* LaIr5 deposited on α-Ga2O3(11-20): ML-DFT (r2SCAN) interface energy -0.63 J/m²
* tetragonal intermetallic Hf2Ni9Cu(001) surface (P4/mmm): ML-DFT (r2SCAN) work function 4.64 eV
* rhombohedral lanthanum scandium oxide (La3ScO6) (R-3), La_i center: ML-r2SCAN with HSE06 band edges (remark: further charges may be stable) transition level above valence band (0/-1) 5.03 eV
* cubic intermetallic FeCo3 (Pm-3m): ML-DFT (r2SCAN) (remark: without LO-TO splitting) top optical phonon 271 cm⁻¹
* Ba0.5Pb0.5Sn0.5Ti0.5O3/SrZrO3 on Ba0.5Sr0.5Hf0.5Sn0.5O3(001): an ML model of a dielectric-dependent hybrid with spin–orbit coupling (remark: this method failed a lab check) electron barrier from the first layer into the second 1.24 eV
* rhombohedral nickel manganese titanium oxide (NiMn2TiO6) (R-3), (01-12) surface: ML-r2SCAN+U surface energy 1.11 J/m²
* PbSnO3/KNbO3 grown on Sr0.5Pb0.5ZrO3(001): an ML model of a dielectric-dependent hybrid with spin–orbit coupling (remark: this method failed a lab check) electron barrier from the first layer into the second -0.54 eV
* RbPu2InCl4 (P-1): ML-hybrid DFT (HSE06) estimated band gap 0.80 eV
* Ru (P63/mmc), dilute Au solute: ML-DFT (r2SCAN) heat of solution from its element 1.45 eV
* triclinic C16H11ClOS2 (P-1): ML-r2SCAN+rVV10 mean electron mass 5.7 electron masses
* amorphous 26.5Al2O3–49ZnO–9.5Ga2O3–15GeO2 (mol%): ML-DFT (r2SCAN) (remark: a learned potential made the glass) static dielectric constant 10.1
* In0.375Al0.5Ga0.125N/AlxGa1−xN (x = 0.9375) grown on ZnO(10−10): ML-HSE06 with spin–orbit coupling (remark: this method failed a lab check) hole barrier from the first layer into the second 0.47 eV
* LaNdY7Sc7O24 (P2): ML-r2SCAN0 static permittivity 21.3
* tetragonal intermetallic TaFePt2 (I4/mmm): ML-DFT (r2SCAN) mean linear thermal expansion at 300 K 8.4 ppm/K
* triclinic Ba2Co2Ni5S4O24 (P-1): ML-r2SCAN+rVV10 shear modulus 43.5 GPa
* HfAg2ScRh2Al3 (Amm2): ML-DFT (r2SCAN) bulk modulus 132 GPa
* monoclinic Nd2SiSb4Ru(201) surface (C2/m): ML-DFT (r2SCAN) work function 4.11 eV
* Ga(010) on Li-ended LiAlO2(101) (γ-LiAlO2 structure): ML-r2SCAN+rVV10 (remark: this method failed a lab check) work of separation 0.61 J/m²
* trigonal intermetallic CoCu3Al6(11-21) surface (P3m1): ML-DFT (r2SCAN) surface energy 1.60 J/m²
* MgHgS2 (P-4m2), (112) surface: an ML model of the study of adsorption in HSE06+D4 (starting from r2SCAN's structures) adsorption energy of H by HSE06+D4 0.87 eV
* AlPO4 (C2221), (110) surface: ML-DFT (r2SCAN) adsorption energy of H by r2SCAN 0.72 eV
* KCuTeO4 (Imma): ML-r2SCAN+U mean electron mass 0.57 electron masses
* CoAl(110) on TiO2(101) (anatase structure): ML-r2SCAN+rVV10 with HSE06 band edges electron barrier 0.14 eV
* Cr3C2 (Pnma), (001) surface: ML-RPBE adsorption energy of N by RPBE -1.54 eV
* orthorhombic NiSi(001)/cubic CaSe(100) interface: ML-r2SCAN+rVV10 with HSE06 band edges (remark: this method failed a lab check) electron barrier 0.97 eV
* HfRu2P (Imm2): ML-DFT (r2SCAN) plasma energy in r2SCAN 2.77 eV
* amorphous 62BaO–29SiO2–9ZrO2 (mol%): ML-r2SCAN+rVV10 (remark: a learned potential made the glass) Young's modulus 50.7 GPa
* crystalline CdPb on amorphous HfO2: ML-DFT (r2SCAN) (remark: a learned potential made the glass) unrelaxed work of separation 0.34 J/m²
* amorphous Si22C53B11N14 at 2.826 g/cm³: ML-r2SCAN+rVV10 (remark: a learned potential made the glass) formation energy 0.10 eV/atom
* P63/mmc Ru(10-10) on Pnma YCuS2(100): ML-r2SCAN+rVV10 with HSE06 band edges (remark: this method failed a lab check) electron barrier 1.05 eV
* orthorhombic iron platinum selenide (FePt15Se16) (Fmm2), neutral V_Fe center, Fe-rich limit: ML-r2SCAN+rVV10 defect formation energy 0.93 eV
* hexagonal intermetallic Y5Ni2Zn (P-62m), pair of Y_Ni and Ni_Y antisite defects, charge: 0: ML-DFT (r2SCAN) energy to exchange two nearby atoms 2.16 eV